Surrogate-model predictions

1. diamond-cubic germanium (space group Fd-3m, cubic), K_i diffusion, 1+ charge state: estimated r²SCAN migration barrier 1.29 eV
2. monoclinic zirconium dioxide (space group P21/c, monoclinic), complex of a rhenium dopant on a zirconium site and a hafnium dopant on a zirconium site: surrogate HSE binding energy (positive if they attract) (between neutral defects) 0 eV